Values estimated by a neural network for possibly hypothetical materials (not first-principles results)

When SrLa3Cu2O8 (space group No. 38) is calculated with ML-r2SCAN, the modulus of rigidity is 69 GPa.

We ran ML-r2SCAN on Y7Hf8TiN16 (space group No. 2) and found that its modulus of rigidity is 164 GPa.

When Li7BaBi (space group No. 156) is calculated with ML-PBEsol, the modulus of rigidity is 8 GPa.

We ran ML-r2SCAN on Sc3SbTe2 (space group Immm) and found that its modulus of rigidity is 37 GPa.

We ran ML-r2SCAN on V16Al47Si (space group I4/mmm) and found that its modulus of rigidity is 105 GPa.

When Mg3RhCu2In3 (space group P-62m) is calculated with ML-r2SCAN, the modulus of rigidity is 34 GPa.

When Sr4MgSnNb2O12 (space group No. 166) is calculated with ML-r2SCAN, the modulus of rigidity is 91 GPa.

When Au5Pt3 (space group No. 156) is calculated with ML-r2SCAN, the modulus of rigidity is 33 GPa.

When ScCuAgZn (space group No. 216) is calculated with ML-r2SCAN, the modulus of rigidity is 27 GPa.

When SmNiGe2Pt (space group P-6m2) is calculated with ML-r2SCAN, the modulus of rigidity is 52 GPa.

We ran ML-r2SCAN on Fe3Sb2Si (space group P6/mmm) and found that its modulus of rigidity is 50 GPa.

When K16Nb7NF48 (space group No. 14) is calculated with ML-r²SCAN+rVV10, the modulus of rigidity is 12 GPa.